These calculated values have been blurred a little, so none is exact.

Approximate hybrid DFT (HSE06) puts the transition level below conduction band (+1/-1) for the F–Y complex (F_{O}–Y_{Al}) in sapphire (Al2O3) at about 0.85 eV.
Next is the N–N complex (N_{O}–N_{O}) in beta-Ga2O3, where approximate hybrid DFT (HSE06) puts the transition level below conduction band (0/-2) at about 0.39 eV.
At the approximate hybrid DFT (HSE06) level, the transition level below conduction band (+2/+1) for the C–In complex (C_{Ga}–In_{Ga}) in hexagonal GaN is 2.3 eV.
Modelling the Ga–Ga complex (Ga_{Si}–Ga_{Si}) in zinc-blende Si0.5Ge0.5 (F-43m, ordered alloy) with approximate hybrid DFT (HSE06), one finds that the transition level below conduction band (0/-1) is 0.87 eV.
Approximate hybrid DFT (HSE06) transition level below conduction band (-2/-4) for P on Si's site next to interstitial H in Si2N2O (Cmc21) (remark: some electrons of P_Si–H_i(-4) may be the host's own; P_Si–H_i(-4) may not be converged; the host may rearrange around P_Si–H_i(-4)): 0.29 eV.
Entry for the Mg–vacancy complex (Mg_{Ga}–v_{Ga}) in wurtzite GaN (P63mc) (remark: the host may rearrange around Mg_Ga–v_Ga(0); Mg_Ga–v_Ga can rearrange into a lower defect): approximate hybrid DFT (HSE06) transition level below conduction band (0/-1) = about 1.85 eV.
Turning to the Hf–N complex (Hf_{Ga}–N_{O}) in beta-Ga2O3, the approximate hybrid DFT (HSE06) transition level below conduction band (+2/+1) amounts to 3.3 eV.
Approximate hybrid DFT (HSE06) predicts the transition level below conduction band (0/-1) for Hf on Y's site next to a vacancy of O in cubic Y2O3 (Ia-3) to be 0.18 eV.
For the Al–C complex (Al_{Ga}–C_{O}) in beta-Ga2O3 (C2/m) (remark: Al_Ga–C_O(+2) has rearranged away from the named sites; the host may rearrange around Al_Ga–C_O(+2)), the transition level below conduction band (+2/0) at the approximate hybrid DFT (HSE06) level of theory is about 1.40 eV.
As for the C–N complex (C_{O}–N_{O}) in corundum (Al2O3), the transition level below conduction band (-2/-3) with approximate hybrid DFT (HSE06) comes out at 2.77 eV.
If you need the transition level below conduction band (+1/0) for the P–O complex (P_{Si}–O_{i}) in beta-Si3N4 (P63/m), approximate hybrid DFT (HSE06) gives about 5.27 eV.
The approximate hybrid DFT (HSE06) prediction for the transition level below conduction band (+3/+1) of the F–Sn complex (F_{N}–Sn_{Ga}) in wurtzite GaN (P63mc) is about 2.29 eV.
Within approximate hybrid DFT (HSE06), the transition level below conduction band (-1/-2) for the O–vacancy complex (O_{S}–v_{W}) in 2H-WS2 (P63/mmc) comes to about 0.84 eV.
The approximate hybrid DFT (HSE06) transition level below conduction band (+4/+3) for the S–vacancy complex (S_{N}–v_{N}) in wurtzite AlN (P63mc) (remark: S_N–v_N(+4) may not be converged) is about 5.29 eV.
For the F–N complex (F_{O}–N_{O}) in beta-Ga2O3, the approximate hybrid DFT (HSE06) transition level below conduction band (+2/+1) is about 2.91 eV.
The table lists the approximate hybrid DFT (HSE06) transition level below conduction band (+2/0) for the Cl–La complex (Cl_{O}–La_{Zr}) in baddeleyite (ZrO2) as about 4.57 eV.
In the approximate hybrid DFT (HSE06) description of Nb on Mo's site next to a vacancy of Mo in 2H-MoS2 (P63/mmc) (remark: Nb_Mo–v_Mo(-3) may not be converged), the transition level below conduction band (-2/-3) is about 0.4 eV.
